1. Co2NiSi (P4/mmm, tetragonal): ML-r²SCAN lowest principal unscreened plasma frequency 3.5 eV
2. BaPd2Ge (Pm, monoclinic): ML-r2SCAN+rVV10 lowest principal unscreened plasma frequency 1.4 eV
3. SrIr2Ge2B (P4/mmm, tetragonal): ML-r²SCAN lowest principal unscreened plasma frequency 3.5 eV
4. PdIr6Fe5 (Cmmm, orthorhombic): ML-r²SCAN lowest principal unscreened plasma frequency 2.9 eV
5. In5Bi6 (Immm): ML-r2SCAN+rVV10 lowest principal unscreened plasma frequency 4.6 eV
6. La2IrRbIn4 (Amm2): ML-r²SCAN lowest principal unscreened plasma frequency 2.2 eV
7. Ca2TiAl7Cu7Pd (P-4m2, tetragonal): ML-r²SCAN lowest principal unscreened plasma frequency 2.5 eV
8. Hf4NbPt3 (I4/mmm): ML-r²SCAN lowest principal unscreened plasma frequency 3.3 eV
9. Sc2Ir3ZnSi4 (P-4m2): ML-r²SCAN lowest principal unscreened plasma frequency 3.1 eV
10. Ca8Ir3AuTe4 (R-3m, rhombohedral): ML-r2SCAN+rVV10 lowest principal unscreened plasma frequency 2.1 eV
11. MgPd5 (P6/mmm, hexagonal): ML-r²SCAN lowest principal unscreened plasma frequency 4.7 eV
12. Rh2Al3 (Immm): ML-r²SCAN lowest principal unscreened plasma frequency 3.9 eV